# Surrogate-model predictions for possibly hypothetical materials

amorphous Ta78Zr22 oxide
functional: ML-r2SCAN meta-GGA
remark: a learned potential made the glass
zero-frequency dielectric constant: 20

amorphous Hf44B35S21 oxide
functional: ML-r2SCAN meta-GGA
remark: a learned potential made the glass
zero-frequency dielectric constant: 9

HfTiPbOx glass (Hf:Ti:Pb = 62:20:18)
functional: ML-r2SCAN meta-GGA
remark: a learned potential made the glass
zero-frequency dielectric constant: 21

InNbBiSnOx glass (In:Nb:Bi:Sn = 39:36:13:12)
functional: ML-r2SCAN meta-GGA
remark: a learned potential made the glass
zero-frequency dielectric constant: 20

amorphous Si52La39B9 oxide
functional: ML-r2SCAN meta-GGA
remark: a learned potential made the glass
zero-frequency dielectric constant: 11

Si-Sr-B-O-N glass (cation ratio Si:Sr:B = 70:17:13, N/(N+O) = 0.47)
functional: ML-r2SCAN meta-GGA
remark: a learned potential made the glass
zero-frequency dielectric constant: 8

amorphous Al44Li36Si12P8 oxide
functional: ML-r2SCAN meta-GGA
remark: a learned potential made the glass
zero-frequency dielectric constant: 7.0

Hf-Al-Si-O-N glass (cation ratio Hf:Al:Si = 81:12:7, N/(N+O) = 0.8)
functional: ML-r2SCAN meta-GGA
remark: a learned potential made the glass
zero-frequency dielectric constant: 23